Within ML-r2SCAN+rVV10 with HSE06 band edges, hexagonal BeO (101̄0) on tetragonal SnO₂ (110) is found to have a valence band offset ΔEv (positive if lower in the substrate) of 0.11 eV. Within ML-r2SCAN+rVV10 with HSE06 band edges, R-3m La2GeI2(0001) on I-42d CuAlS2(101), fit 2 is found to have a valence band offset ΔEv (positive if lower in the substrate) of 0.97 eV. Within ML-r2SCAN+rVV10 with HSE06 band edges, cubic CdF₂ (110) on rhombohedral BiAlO₃ (112̄0) is found to have a valence band offset ΔEv (positive if lower in the substrate) of -2.78 eV. trigonal Ge₂Sb₂Te₅ (0001) on rhombohedral RbTmO₂ (101̄4) was studied in ML-r2SCAN+rVV10 with HSE06 band edges (remark: 4f levels left out), where its valence band offset ΔEv (positive if lower in the substrate) equals 0.88 eV. Within ML-r2SCAN+rVV10 with HSE06 band edges, tetragonal BiOCl (001) on cubic SrTiO₃ (110), lattice match 3 is found to have a valence band offset ΔEv (positive if lower in the substrate) of -1.09 eV. Within ML-r2SCAN+rVV10 with HSE06 band edges, cubic ZnSe (110) on tetragonal AlInP₂ (112) [zincblende (110)] is found to have a valence band offset ΔEv (positive if lower in the substrate) of -0.33 eV. scheelite-type CaWO₄ (101) on cubic InAs (100), lattice match 2 was studied in ML-r2SCAN+rVV10 with HSE06 band edges, where its valence band offset ΔEv (positive if lower in the substrate) equals -3.70 eV. orthorhombic Ag₂BaSnS₄ (001) on cubic C (100) was studied in ML-r2SCAN+rVV10 with HSE06 band edges, where its valence band offset ΔEv (positive if lower in the substrate) equals 1.05 eV. monoclinic HfS₃ (001) on rhombohedral SrCN₂ (011̄2), lattice match 2 was studied in ML-r2SCAN+rVV10 with HSE06 band edges, where its valence band offset ΔEv (positive if lower in the substrate) equals -1.17 eV. Within ML-r2SCAN+rVV10 with HSE06 band edges, hexagonal BaAgSb (0001) on SiO₂ (101) (I4̄2d) is found to have a valence band offset ΔEv (positive if lower in the substrate) of 5.87 eV. Within ML-r2SCAN+rVV10 with HSE06 band edges, 4H SiC (0001)A on tetragonal FeGa₃ (001) is found to have a valence band offset ΔEv (positive if lower in the substrate) of -0.76 eV. Within ML-r2SCAN+rVV10 with HSE06 band edges, cubic ZnSe (110) on hexagonal InN (112̄0) is found to have a valence band offset ΔEv (positive if lower in the substrate) of 0.31 eV. cubic InP (110) on tetragonal InGaSb₂ (100) [zincblende (110)] was studied in ML-r2SCAN+rVV10 with HSE06 band edges, where its valence band offset ΔEv (positive if lower in the substrate) equals -0.94 eV. Within ML-r2SCAN+rVV10 with HSE06 band edges, Fm-3m CaF2(111) on F-43m CdTe(100) is found to have a valence band offset ΔEv (positive if lower in the substrate) of -5.03 eV. cubic perovskite KTaO₃ (110) on half-Heusler YNiSb (110) was studied in ML-r2SCAN+rVV10 with HSE06 band edges, where its valence band offset ΔEv (positive if lower in the substrate) equals -3.75 eV. Within ML-r2SCAN+rVV10 with HSE06 band edges, rhombohedral CdCN₂ (011̄2) on cubic Si (100), lattice match 3 is found to have a valence band offset ΔEv (positive if lower in the substrate) of -1.52 eV. Within ML-r2SCAN+rVV10 with HSE06 band edges, rhombohedral LaCuO₂ (011̄2) on orthorhombic RuAs₂ (010) is found to have a valence band offset ΔEv (positive if lower in the substrate) of -0.88 eV. Within ML-r2SCAN+rVV10 with HSE06 band edges, apatite Ca₅P₃O₁₂F (101̄1) on orthorhombic LaInO₃ (110) is found to have a valence band offset ΔEv (positive if lower in the substrate) of -1.04 eV. orthorhombic GeSe (100) on rhombohedral double perovskite Ba₂BiSbO₆ (011̄2) was studied in ML-r2SCAN+rVV10 with HSE06 band edges, where its valence band offset ΔEv (positive if lower in the substrate) equals 0.73 eV. Pm-3m CsBr(110) on P63/mmc BaAgP(10-10) was studied in ML-r2SCAN+rVV10 with HSE06 band edges, where its valence band offset ΔEv (positive if lower in the substrate) equals -3.81 eV. cubic SrF₂ (111) on rhombohedral B (101̄1) was studied in ML-r2SCAN+rVV10 with HSE06 band edges, where its valence band offset ΔEv (positive if lower in the substrate) equals -5.93 eV. rhombohedral RbNdS₂ (101̄4) on monoclinic SrSiO₃ (101̄) was studied in ML-r2SCAN+rVV10 with HSE06 band edges (remark: 4f levels left out), where its valence band offset ΔEv (positive if lower in the substrate) equals 2.61 eV. Within ML-r2SCAN+rVV10 with HSE06 band edges, monoclinic Ta₂O₅ (110) on tetragonal Nd₂O₂Te (101) (remark: 4f levels left out) is found to have a valence band offset ΔEv (positive if lower in the substrate) of -2.90 eV. cubic SnF₃ (100) on trigonal Ag₂BaS₂ (0001) was studied in ML-r2SCAN+rVV10 with HSE06 band edges, where its valence band offset ΔEv (positive if lower in the substrate) equals -2.00 eV.